Estimated by a model fitted to DFT

Crystal, Method, Remark, W_sep [J/m^2]
Ir (111)/Mo3Al2C (100) interface, estimated r²SCAN+rVV10, -, 4.75
LaOBr (001)/Ba2BiSbO6 (11-20) interface, estimated r²SCAN+rVV10, -, 0.29
TiRu (110)/BaAg2 (112) interface, estimated r²SCAN+rVV10, -, 2.32
Fm-3m Cu(110) on P-421m BaSe3(100), estimated r²SCAN+rVV10, this method failed a lab check: work of separation, 2.02
LaSe (100)/KSmS2 (10-14) interface, estimated r²SCAN+rVV10, this method failed a lab check: work of separation, 1.16
Pm-3m NiAl(110) on Pbcn Mo2C(010), estimated r²SCAN+rVV10, -, 3.76
Pd20Te7 (11-20)/NdPt2 (100) interface, estimated r²SCAN+rVV10, -, 2.82
Ti3AlC2 (0001)/Sr2NBr (10-14) interface, estimated r²SCAN+rVV10, this method failed a lab check: work of separation, 0.89
SrS (100)/Ag2SeO4 (001) interface, estimated r²SCAN+rVV10, -, 0.87
WC (10-10)/RbHoSe2 (10-14) interface, estimated r²SCAN+rVV10, this method failed a lab check: work of separation, 0.79
Fm-3m LaS(100) on F-43m AlAs(110), estimated r²SCAN+rVV10, this method failed a lab check: work of separation, 0.93
Rh (111) on fluorite-type CdF2 (110), estimated r²SCAN+rVV10, this method failed a lab check: a work of adhesion's change between two substrates, 1.22